Approximate values from a learned model for real and hypothetical materials

We ran ML-r2SCAN on CsKCu2TeS in Pmmn, orthorhombic and found that its bulk modulus B_0 is 15 GPa.

We ran ML-r2SCAN on Zr4W2Al3C3 in C2/c, monoclinic and found that its bulk modulus B_0 is 169 GPa.

We ran ML-r2SCAN on SrTe2 in Pnma and found that its bulk modulus B_0 is 32 GPa.

When Ba2P2Se7 in Pnma, orthorhombic is calculated with ML-r²SCAN+rVV10, the bulk modulus B_0 is 28 GPa.